Estimated by a model fitted to DFT

BaNiF6 (10-10) (R-3m)/ZnS (110) (F-43m) interface by estimated r2SCAN+rVV10 → W_sep 0.3 J m⁻²
TbHg (100) (Pm-3m)/Na (110) (Im-3m) interface by estimated r2SCAN+rVV10 → W_sep 0.9 J m⁻²
AlInP2 (100) (P-4m2) [zincblende (110)]/GeTe (100) (Fm-3m) interface by estimated r2SCAN+rVV10 → W_sep 0.7 J m⁻²
NiAl (111) (Pm-3m)/C (0001) (P63/mmc) interface by estimated r2SCAN+rVV10 → W_sep 0.7 J m⁻²
Ba3SnO (110) (Pm-3m)/Zn (10-10) (P63/mmc) interface by estimated r2SCAN+rVV10 → W_sep 1 J m⁻²
MgSiAs2 (001) (I-42d)/MoO3 (100) (Pnma) interface by estimated r2SCAN+rVV10 → W_sep 0.8 J m⁻²
Nb6C5 (110) (C2/m)/Cu (111) (Fm-3m) interface by estimated r2SCAN+rVV10 → W_sep 3 J m⁻²
Ir (111) (Fm-3m)/MgAl2Se4 (0001) (R-3m) interface by estimated r2SCAN+rVV10 (remark: this method failed a lab check: work of separation) → W_sep 0.9 J m⁻²